1. hexagonal Y₂PtAs₂ (P6₃mc, No. 186): ML-r²SCAN, quasi-harmonic to first order direction-averaged linear expansion coefficient αL(300 K) computed with the r2SCAN functional 10.9 ×10⁻⁶ K⁻¹
2. Sm2O3 (C2/m), N on O's site, in the growth that favours it most: ML-r²SCAN with HSE06 band edges (remark: further charges may be stable) formation energy with the Fermi level at midgap 1.13 eV